Estimated by a model fitted to DFT

Within ML-estimated r2SCAN+rVV10, Pm-3m LaMg(110) on C2/c BiVO4(11-1) (remark: this method failed a lab check: work of separation) is found to have an interface separation energy of 2.7 J/m^2.
hexagonal VP(10-10) on tetragonal Ba2HfS4(001) was studied in ML-estimated r2SCAN+rVV10 (remark: this method failed a lab check: work of separation), where its interface separation energy equals 0.5 J/m^2.
Within ML-estimated r2SCAN+rVV10, orthorhombic Sr2Nb2O7(010) on rhombohedral BaSiF6(11-20) is found to have an interface separation energy of 0.4 J/m^2.
orthorhombic Ti3B4(001) on half-Heusler DyNiSb(100) was studied in ML-estimated r2SCAN+rVV10 (remark: this method failed a lab check: work of separation), where its interface separation energy equals 2.7 J/m^2.
Within ML-estimated r2SCAN+rVV10, PbFCl-type BaHCl(101) on trigonal SrMg2As2(10-11) is found to have an interface separation energy of 0.7 J/m^2.
Within ML-estimated r2SCAN+rVV10, orthorhombic Y4C5(110) on cubic MgAu(110) is found to have an interface separation energy of 1.6 J/m^2.
Within ML-estimated r2SCAN+rVV10, cubic Ca(111) on cubic NaCl(110) (remark: this method failed a lab check: work of separation) is found to have an interface separation energy of 0.4 J/m^2.
trigonal MgI2(0001) on trigonal CaO2H2(0001) was studied in ML-estimated r2SCAN+rVV10, where its interface separation energy equals 0.2 J/m^2.
Within ML-estimated r2SCAN+rVV10, hexagonal Pd2Ge(10-10) on rhombohedral NiS(10-11) is found to have an interface separation energy of 1.9 J/m^2.
Within ML-estimated r2SCAN+rVV10, Zr(0001) on NaTaO3(001) (orthorhombic perovskite structure) (remark: this method failed a lab check: a work of adhesion's change between two substrates) is found to have a work of interfacial separation per unit area of 2.3 J/m^2.
Within ML-estimated r2SCAN+rVV10, C2/m NbAs2(20-1) on Cccm SrGa2Te4(110) (remark: this method failed a lab check: work of separation) is found to have an interface separation energy of 0.8 J/m^2.
Within ML-estimated r2SCAN+rVV10, Pm-3m NdCd(110) on Pnnm RuAs2(010) (remark: this method failed a lab check: work of separation) is found to have an interface separation energy of 2.2 J/m^2.